Calculated results with some random noise added

formula, symmetry, system, functional, remark, result
alpha-quartz SiO2, P3221, nearest-neighbour configuration of Ge on the Si sublattice and the O vacancy, approximate HSE06, -, fixed-charge binding energy for Ge_Si(-1) + v_O(0) → Ge_Si–v_O(-1) 1.69 eV
SiC, P63mc, "Cr_int [0], 4H", approximate r2SCAN, "At the highest saddle the closed shell isn't the lowest electronic state; If the spin changes on the way, to 2 unpaired electrons, the barrier in r2SCAN in the smaller cell could be as low as 3.01 eV; If the spin changes on the way, to 4 unpaired electrons, the barrier in r2SCAN could be as low as 2.60 eV; If the spin changes on the way, to 4 unpaired electrons, the barrier in HSE06 could be as low as 2.50 eV", rate-limiting migration barrier (within the (0 0 1) plane) 2.94 eV
monoclinic HfO2, -, N on O's site next to Sn on Hf's site, approximate HSE06, -, E_B (neutral) 0.05 eV